Task: estimate the ML-RPBE result for the (0001) intermetallic Al2Cu surface (space group No. 164).
Answer: E_ads of CO (RPBE) -0.40 eV